Formula, Space group, Case, Method, Remark, Result
TlCd(NO2)3, "R3, #146", In_Cd defect, ML-r²SCAN with HSE06 band edges, further charges may be stable, transition level ε(+/0) measured from the VBM 2.6 eV
Ba2MgWO6, "Fm-3m, #225", Pr_Ba defect, ML-hybrid DFT (HSE06), further charges may be stable; 4f levels left out, transition level ε(+/0) measured from the VBM 3.8 eV
Sc2AsTi, "Pbcm, #57", (011) slab, ML-r²SCAN+rVV10, -, surface energy σ 1.6 J m-2
bismuth scandate/Ca0.5Pb0.5Sn0.5Ti0.5O3 interface grown on YLuO3(001), -, -, an ML model of a dielectric-dependent hybrid with spin–orbit coupling, this method failed a lab check, valence band offset Ev(BiScO3) − Ev(Ca0.5Pb0.5Sn0.5Ti0.5O3) -0.1 eV
amorphous TeSiTiOx (Te:Si:Ti = 45:34:21), -, -, ML-DFT (r2SCAN), a learned potential made the glass, εs 13
Ni3Os/a-Al2O3 interface, -, -, ML-DFT (r2SCAN), a learned potential made the glass, W_sep (unrelaxed) 1.6 J m-2
garnet-type Ca3Zn3Te2O12, -, "N_O defect, optimal growth conditions for forming the defect", ML-r²SCAN with HSE06 band edges, further charges may be stable, formation energy with the Fermi level at midgap 3.7 eV
Li solute in Cu at 450 K, -, -, ML-DFT (r2SCAN), -, free energy of grain boundary segregation -0.3 eV
Ba5In6Ga4Te20, "C2/c, #15", (131) slab, ML-DFT (r2SCAN), -, surface energy σ 0.3 J m-2
K7Pd6(O2)3(BF4)O6, "R3m, #160", -, ML-DFT (r2SCAN), -, bulk modulus B0 61 GPa
gallium nitride/a-Y0.9Hf0.1O1.55 interface, -, -, ML-r²SCAN with hybrid band edges, a learned potential made the glass; this method failed a lab check, electron injection barrier 1.4 eV
LaCa9Be2, P4/mmm, -, ML-DFT (r2SCAN), -, bulk modulus B0 20 GPa
"trigonal SrGeTeO6 (0001) on top of tetragonal zinc fluoride (100), lattice match 3", -, -, ML-r²SCAN+rVV10 with HSE06 band edges, -, valence band offset Ev(SrGeTeO6) − Ev(ZnF2) 4.2 eV
Ca2MnP2, Ibam, at 300 K, ML-DFT (r2SCAN), -, lattice thermal conductivity κ_pure of isotopically pure material 4 W m-1 K-1
amorphous Hf45Fe40La12Si3 oxide, -, -, ML-r²SCAN+rVV10, a learned potential made the glass, E 113 GPa
AgGaSiTe4, "I-4, #82", "Ga_Si defect, optimal growth conditions for forming the defect", ML-r²SCAN with HSE06 band edges, further charges may be stable, formation energy with the Fermi level at midgap -0.2 eV
Y5TiSb15Ir3Rh2, "Pmmn, #59", (110) slab, ML-DFT (r2SCAN), -, surface energy σ 0.9 J m-2
Cr2SnSe5, "P2_1/m, #11", -, ML-HSE06 with spin–orbit coupling, -, effective hole mass 0.8 m₀
Sc4NbOs4Rh, "P4/m, #83", -, ML-DFT (r2SCAN), -, predicted Eg 0.0 eV
Cu2O2, "P-62m, #189", "(10-11) slab, from the bulk band edges", ML-DFT (r2SCAN), -, E_vac − E_VBM 5.4 eV
hexagonal gallium(II) sulfide (0001) on top of Hf3SiO8 (001) (I-42m), -, -, ML-r²SCAN+rVV10 with HSE06 band edges, -, valence band offset Ev(GaS) − Ev(Hf3SiO8) 2.7 eV
barium titanate/Ba0.5Sr0.5HfO3 interface grown on SrTiO3(001), -, -, an ML model of a dielectric-dependent hybrid with spin–orbit coupling, this method failed a lab check, valence band offset Ev(BaTiO3) − Ev(Ba0.5Sr0.5HfO3) 0.8 eV
AgMgInSe3, "C222_1, #20", -, ML-r²SCAN+rVV10, -, modulus of rigidity 14 GPa
nickel (111)/zinc fluoride (110) (rutile type), -, -, ML-r²SCAN+rVV10 with HSE06 band edges, -, electron barrier height 1.7 eV